amorphous Mg83Sr17 oxide / ML-r²SCAN+rVV10 (remark: a learned potential made the glass) / Young's modulus of elasticity: 101 GPa
interface between Pb(111) and Y-terminated YB2(11−21) / ML-r²SCAN+rVV10 (remark: this method failed a lab check) / interface separation energy: 1.46 J/m²
MgZr3Si2Ni7(001) slab [#47] / ML-r2SCAN meta-GGA / specific surface energy: 1.80 J/m²
Mn5Na4O12 [#5] / ML-PBE0 / estimated energy band gap: 4.12 eV
In3Cu [#139] / ML-r2SCAN meta-GGA / E_form: 0.07 eV per atom
Ni6Ga2Sb [Cmmm], (010) surface / an ML model of the study of adsorption in HSE06 (starting from r²SCAN's structures) / CO adsorption energy (HSE06): -1.24 eV
amorphous W51Ni49 oxynitride with 21% N / ML-r2SCAN meta-GGA (remark: a learned potential made the glass) / static dielectric constant ε0: 12.9
CuYCaSe2S [#63], Pd_{i} / an ML model of the study of a defect (r²SCAN+rVV10, against HSE06's band edges) (remark: further charges may be stable) / defect formation energy at mid-gap under the most favorable growth conditions: 1.43 eV
LaScZr [Cmmm] / ML-r2SCAN meta-GGA / estimated energy band gap: 0.00 eV
Pnma PdGe(011) on I41/a SrMoO4(001) / ML-r²SCAN+rVV10 with HSE06 band edges (remark: this method failed a lab check) / electron barrier height: 0.76 eV
Cd0.6875Zn0.3125Te/Cd0.3125Hg0.6875Te heterostructure grown on ZnTe(001) / ML-HSE06 + spin-orbit coupling (remark: this method failed a lab check) / conduction-band offset (Hg0.6875Cd0.3125Te minus Zn0.3125Cd0.6875Te): -0.95 eV
silver containing dissolved fluorine at 650 kelvin / ML-r2SCAN meta-GGA / ΔG_seg at grain boundaries: -0.61 eV
Ge0.9375Sn0.0625/Si on Si0.75Ge0.25(001) / ML-HSE06 + spin-orbit coupling (remark: this method failed a lab check) / conduction-band offset (Si minus Ge0.9375Sn0.0625): -0.50 eV
SnNbTiHfB5(010) slab [#63] / ML-r2SCAN meta-GGA / E_vac − EF: 4.52 eV
Fm-3m Na2S(111) grown on Pm-3m BaSnO3(100) / ML-r²SCAN+rVV10 with HSE06 band edges / valence-band offset (Na2S minus BaSnO3): 0.91 eV
P-3m1 CaMg2Sb2(0001) with an I41md TaP(103) overlayer / ML-r²SCAN+rVV10 (remark: this method failed a lab check) / work of separation per unit area: 1.05 J/m²
AgBiF8 [#11] / ML-r²SCAN+rVV10 / E_form: -1.61 eV per atom
Mg11GaSiSe4S7 [P21/c] / ML-r2SCAN meta-GGA / estimated energy band gap: 0.48 eV
V6DyLaS18 [#15], lanthanum hopping between interstitial positions, ion charge: 3, path: the easiest / ML-HSE06 on a learned potential's paths / migration energy barrier: 1.52 eV
Nb7Ti4Zr7TlCs4O42 [#1] / ML-r2SCAN meta-GGA / ε_inf: 3.67
Fe6Ga2B [Fm-3m], (110) surface / ML-RPBE / ΔE_O (RPBE): -0.66 eV
LaAsO3 [P21/c] / ML-r2SCAN meta-GGA / ε_inf: 4.16
a-P0.9Ta0.1O1.37N0.15 on monolayer WSe2 / ML-r²SCAN with hybrid band edges (remark: a learned potential made the glass; this method failed a lab check) / conduction-band offset (P0.9Ta0.1O1.37N0.15 minus WSe2): 1.67 eV
Al2CaO4 [#62], V_{O}×, O-rich / ML-r2SCAN meta-GGA / formation energy: 7.29 eV
Sc2CaS4 [#227], V_{S} / ML-HSE06 hybrid DFT (remark: further charges may be stable) / ε(+/0) − Ev: 2.65 eV
Pd3AlSm4La2 [#115] / ML-r2SCAN meta-GGA / bulk elastic modulus: 60 GPa
P-4m2 InGaSb2(100) [zincblende (110)] on I41/a CaWO4(001) / ML-r²SCAN+rVV10 with HSE06 band edges / valence-band offset (InGaSb2 minus CaWO4): 4.30 eV
FeSc5Hf2Ta8O32 [C2] / ML-HSE06 hybrid DFT / estimated energy band gap: 1.67 eV
InSb3Se6 [R3m] / ML-r²SCAN+rVV10 / G-modulus: 17.6 GPa
LaMgON [R3m] / ML-HSE06 hybrid DFT / estimated energy band gap: 2.92 eV
WB on AlSb(110) / ML-r2SCAN meta-GGA / interfacial energy σ: 1.62 J/m²
In12Ni8O24TeSe [#215] / ML-GW (G0W0@r²SCAN) / estimated energy band gap: 1.44 eV